Estimates from a network trained on simulations for real and hypothetical materials (not first-principles results).

| Compound | Space group | System | Method | Remark | Result |
|---|---|---|---|---|---|
| Sr3MoN4 | Fmm2 | (100) surface | ML-DFT-r2SCAN | - | surface energy σ 0.81 J/m² |
| BiZn8In7Al8O32 | C2/m | - | ML-DFT-r2SCAN | - | ΔHf -2.26 eV/atom |
| 1L-TiS3 contacted by Sc(0001) | - | - | ML-r2SCAN+rVV10 | - | rigid work of separation 6.59 J/m² |
| La3AlSe6 | Cmc21 | - | ML-r2SCAN+rVV10 | - | isotopically pure average lattice thermal conductivity at 300 K (r2SCAN, BTE) 1.99 W/(m K) |
| HfB2(10-11) grown on ScTaO4(010) | - | - | ML-r2SCAN+rVV10 | this method failed a lab check | separation work 1.38 J/m² |
| CaO2(001) grown on BeSe(100) | - | - | ML-r2SCAN+rVV10 | this method failed a lab check | separation work 1.10 J/m² |
| niobium monotelluride (NbTe) | I41md | - | ML-DFT-r2SCAN | - | predicted band gap 0.00 eV |
| Ga0.9375In0.0625As/Ge0.0625Si0.9375 interface, (110) orientation, at the in-plane lattice constant of Ge | - | - | ML-HSE06 + SOC | this method failed a lab check | conduction band discontinuity ΔEc (positive if higher in Si0.9375Ge0.0625) -0.32 eV |
| monolayer PtSe2 on Ga(010) | - | - | ML-r2SCAN+rVV10 with HSE06 band edges | this method failed a lab check | ΦBn 0.89 eV |
| amorphous As10Ge9Sn81 | - | - | ML-r2SCAN+rVV10 | a learned potential made the glass | Young's modulus of elasticity 45.8 GPa |
| Ti6TlBi | R-3c | - | ML-DFT-r2SCAN | - | predicted band gap 0.00 eV |
| Sc4GeSe3 | I4/mmm | - | ML-DFT-r2SCAN | without LO-TO splitting | highest phonon wavenumber at q = 0 (without LO–TO splitting) 269 1/cm |
| Ra6AgP3Pb2Cl8 | P-1 | - | ML-r2SCAN+rVV10 | - | ΔHf -2.00 eV/atom |
| SrSnV2O8 | P-1 | - | ML-HSE06, on the structure from r2SCAN | - | electronic contribution to the relative permittivity at the HSE06 level 3.47 |
| amorphous Zr31Si25Te44 | - | - | ML-r2SCAN+rVV10 | a learned potential made the glass | volumetric mass density 5.24 g/cm3 |
| amorphous B38Mo34W20Si8 | - | - | ML-DFT-r2SCAN | a learned potential made the glass | volumetric mass density 10.48 g/cm3 |
| CaSrCu4V4O16 | I-42d | - | ML-r2SCAN+U | - | bulk modulus 106 GPa |
| ordered Mg0.25Zn0.75Se | Pmn21 | - | ML-r2SCAN+rVV10 | - | predicted band gap 2.24 eV |
| trizinc tellurate (Zn3TeO6) | P-421m | - | ML-DFT-HSE06 | - | predicted band gap 3.02 eV |
| As0.54Se0.24Ge0.22 glass | - | - | ML-r2SCAN+rVV10 | a learned potential made the glass | E_form 0.01 eV/atom |
| MgMn2WO6 | P21/c | - | ML-r2SCAN+U | - | modulus of rigidity 77 GPa |
| SrSb2Sc2 | P21/c | (30-2) surface | ML-DFT-r2SCAN | - | electron work function 3.25 eV |
| LaRu2As2 | I4/mmm | (103) slab | ML-DFT-r2SCAN | - | surface energy σ 0.99 J/m² |
| CaZnGa3 | I4mm | - | ML-DFT-r2SCAN | - | bulk modulus 65 GPa |
| Fr2CuZnCl6 | I4/mmm | - | ML-DFT-HSE06 | - | predicted band gap 2.32 eV |
| amorphous La49Al40Fe11 oxide | - | - | an ML model of a learned potential | - | volumetric mass density 4.88 g/cm3 |
| CaFe2O4-type strontium indium oxide | - | Sn dopant on an In site (SnIn) | ML-r2SCAN with HSE06 band edges | further charges may be stable | trap level Et − Ev (+/0) 3.45 eV |
| Ag0.5Na0.5NbO3/LaSc0.5Al0.5O3 interface, (001) orientation, at the in-plane lattice constant of BaTiO3 | - | - | an ML model of a dielectric-dependent hybrid + SOC | this method failed a lab check | valence band discontinuity ΔEv (positive if higher in Na0.5Ag0.5NbO3) 0.68 eV |
| Ti5RuO12 | C2/m | (010) slab | an ML model of the study of adsorption in HSE06+D4 (starting from r2SCAN's structures) | - | adsorption energy of sulfur from HSE06 with the D4 dispersion correction 0.62 eV |
| metallic silver (Ag) | - | dilute-limit Ti incorporation | ML-DFT-r2SCAN | - | enthalpy of solution from the pure element 0.60 eV |
| KBiTe2 | Pnma | interstitial Te, in the growth that favours it most | ML-r2SCAN+rVV10 with HSE06 band edges | further charges may be stable | E_form (EF at midgap) 1.22 eV |
| TaC/Ge(110) interface | - | - | ML-DFT-r2SCAN | - | interfacial energy σ 1.31 J/m² |